Estimates for ideal, clean interfaces

[surrogate r2SCAN+rVV10] ZnWO₄(110) (P2/c) with an In₂O₃(110) (Ia3̄) overlayer: work of separation = 1.6 J/m²
[surrogate r2SCAN+rVV10] Sr(111) deposited on BaO-terminated BaSnO₃(001) (cubic perovskite type) (remark: this method failed a lab check: a work of adhesion's change between two substrates): work of separation = 0.8 J/m²
[surrogate r2SCAN+rVV10] Ru(101̄1) (P6₃/mmc) with a LiPd(101̄0) (P6̄m2) overlayer: work of separation = 3.8 J/m²
[surrogate r2SCAN+rVV10] Pm-3m TbHg(111) on P6/mmm TaB2(10-11): work of separation = 2.6 J/m²
[surrogate r2SCAN+rVV10] BaCu₂O₂(100) (I4₁/amd) with a Sb₂Te(0001) (P3̄m1) overlayer (remark: this method failed a lab check: work of separation): work of separation = 0.6 J/m²
[surrogate r2SCAN+rVV10] PdSb₂(110) (Pa3̄) with a PtSn₂(110) (Fm3̄m) overlayer: work of separation = 1.6 J/m²
[surrogate r2SCAN+rVV10] R-3c Ti2O3(0001) on P63/mmc Co(0001): work of separation = 2.8 J/m²
[surrogate r2SCAN+rVV10] ZrS(001) (P4/nmm) with a Ni₂B(110) (I4/mcm) overlayer: work of separation = 2.3 J/m²
[surrogate r2SCAN+rVV10] NbN(101̄1) (P6̄m2) with a Pt₂Si(100) (I4/mmm) overlayer: work of separation = 3.5 J/m²
[surrogate r2SCAN+rVV10] CoF₂(101) (P4₂/mnm) with a MoO₂(010) (P2₁/c) overlayer (remark: this method failed a lab check: work of separation): work of separation = 1.9 J/m²
[surrogate r2SCAN+rVV10] P4/nmm AcOCl(001) on I-4 ZnIn2Se4(100): work of separation = 0.4 J/m²
[surrogate r2SCAN+rVV10] Hf(0001) deposited on PbWO₄(101) (scheelite type) (remark: this method failed a lab check: a work of adhesion's change between two substrates): work of separation = 1.7 J/m²
[surrogate r2SCAN+rVV10] Pm-3m SrHg(100) on R-3 CaSnO3(0001) (remark: this method failed a lab check: work of separation): work of separation = 1.4 J/m²
[surrogate r2SCAN+rVV10] Dy₂O₂Te(101) (I4/mmm) with a La(0001) (P6₃/mmc) overlayer (remark: this method failed a lab check: work of separation): work of separation = 1.7 J/m²
[surrogate r2SCAN+rVV10] ZrPtGe(001) (Pnma) with a LuIr₂(111) (Fd3̄m) overlayer: work of separation = 3.9 J/m²
[surrogate r2SCAN+rVV10] Si(111) (Fd3̄m) with a LuIr₂(111) (Fd3̄m) overlayer (remark: this method failed a lab check: work of separation): work of separation = 3.7 J/m²
[surrogate r2SCAN+rVV10] HfO₂(111) (Fm3̄m) with a CrBr₃(0001) (R3̄) overlayer: work of separation = 0.3 J/m²
[surrogate r2SCAN+rVV10] PrH₂(111) (Fm3̄m) with a Sn(101) (I4₁/amd) overlayer: work of separation = 1.3 J/m²
[surrogate r2SCAN+rVV10] R-3c GaF3(01-12) on Pnma LaAsTe(001): work of separation = 0.8 J/m²
[surrogate r2SCAN+rVV10] PtS(101) (P4₂/mmc) with a Cs₂TeCl₆(110) (Fm3̄m) overlayer: work of separation = 0.3 J/m²
[surrogate r2SCAN+rVV10] Ag₅SbS₄(110) (Cmc2₁) with an AuSn(0001) (P6₃/mmc) overlayer (remark: this method failed a lab check: work of separation): work of separation = 1.2 J/m²
[surrogate r2SCAN+rVV10] TaAs₂(101̄) (C2/m) with a LaCu₂(101̄1) (P6/mmm) overlayer: work of separation = 2.1 J/m²
[surrogate r2SCAN+rVV10] PdAs₂(111) (Pa3̄) with a Sb(011̄5) (R3̄m) overlayer: work of separation = 1.2 J/m²
[surrogate r2SCAN+rVV10] Ba₂PCl(101̄4) (R3̄m) with a PrMg(110) (Pm3̄m) overlayer (remark: this method failed a lab check: work of separation): work of separation = 0.8 J/m²